Approximate values from a learned model for real and hypothetical materials (not calculations):

- ZrSnHF6 (P-1), T = 300 K: ML-r2SCAN+U isotopically pure lattice thermal conductivity 0.92 W m⁻¹ K⁻¹
- interface of SrxCa1−xSnO3 (x = 0.5) with KTaO3, coherently strained to (001)-oriented PbSnO3: an ML model of a dielectric-dependent hybrid+SOC (remark: this method failed a lab check) conduction band offset of KTaO3 with respect to Sr0.5Ca0.5SnO3 -0.16 eV
- (H3O)CdCl3 (Pnma), (031)-oriented surface, from the bulk band edges: ML-HSE06 ionization potential 8.30 eV
- Li2Ga2SiS6 (P-1): ML-r2SCAN and r2SCAN+rVV10 high-frequency dielectric constant 4.52
- Ba2Sc2B4O11 (P-1): ML-r²SCAN electronic contribution to the dielectric constant from r2SCAN 3.26
- Al in Rh at 750 K: ML-r²SCAN grain boundary segregation free energy -0.17 eV
- AlBiSe (C2/m), (20-1)-oriented surface: ML-r2SCAN+rVV10 ionization potential 4.90 eV
- La2Pd6Sn (P-3m1): ML-r²SCAN predicted band gap 0.00 eV
- Sc2Fe3AgBi4 (Ima2): ML-r2SCAN+rVV10 predicted band gap 0.00 eV
- amorphous Si0.86Sc0.14O1.681N0.166: ML-r²SCAN (remark: a learned potential made the glass) energy of formation per atom -2.80 eV per atom
- Pd (P4132), (211)-oriented surface: ML-r²SCAN E_surf 1.68 J/m^2
- Ag2Cr3TaS8 (R-3m), (10-14)-oriented surface: ML-r²SCAN E_surf 0.66 J/m^2
- interface of InxGa1−xAs (x = 0.6875) with InxAl1−xP (x = 0.6875), coherently strained to (001)-oriented GaAs: ML-HSE06+SOC (remark: this method failed a lab check) conduction band offset of In0.6875Al0.3125P with respect to In0.6875Ga0.3125As 0.81 eV
- fcc Cu(111) on top of rhombohedral NaInSe2(10-14): ML-r2SCAN+rVV10 with HSE06 band edges (remark: this method failed a lab check) n-type barrier height 0.02 eV
- monolayer SnSe2 on a Td-WTe2 electrode: ML-r2SCAN+rVV10 with HSE06 band edges (remark: this method failed a lab check) n-type barrier height 0.21 eV
- Y(0001) on Sc-ended ScB2(0001) (aluminium diboride structure): ML-r2SCAN+rVV10 (remark: this method failed a lab check) W_sep 2.46 J/m^2
- Ag2InGaS4 (I-4), Ir substituting for S: ML-HSE06 (remark: further charges may be stable) transition level ε(1-/0) measured from the VBM 1.22 eV
- interface of NaSbO3 with SrxCa1−xZrO3 (x = 0.5), coherently strained to (001)-oriented LaScO3: an ML model of a dielectric-dependent hybrid+SOC (remark: this method failed a lab check) valence band offset of NaSbO3 with respect to Sr0.5Ca0.5ZrO3 -0.02 eV
- RuGe2O6 (Im-3m): ML-r2SCAN+U electron effective mass 2.9 m_0
- amorphous (Ta2O5)0.739(ZrO2)0.191(HfO2)0.07: ML-r2SCAN with HSE06's shift (remark: a learned potential made the glass; this method failed a lab check) predicted optical band gap E_g from the Tauc plot 4.68 eV
- PdTe on top of c-BN(001): ML-r2SCAN with HSE06 band edges (remark: this method failed a lab check) n-type barrier height 3.45 eV
- Sr3ZnNb2O9 (P63/mmc), niobium–zinc anti-site defect pair, charge: 0: ML-r²SCAN site-exchange energy for two neighboring atoms 1.19 eV
- amorphous (SiO2)0.56(TiO2)0.28(TeO2)0.16: ML-r2SCAN+rVV10 (remark: a learned potential made the glass) ΔE_form -2.75 eV per atom
- Al2V2FeMoW2 (P4/mmm), (102)-oriented surface: ML-r²SCAN work function Φ 4.46 eV